# Predictions of a model fitted to DFT for possibly hypothetical materials (not first-principles results)

When rhombohedral Ni4CoSiTe2 (R3m) is calculated with ML-r²SCAN, the K0 is 66 GPa.

We ran ML-r²SCAN on monoclinic LiGe3BiTe5S (C2) and found that its K0 is 21 GPa.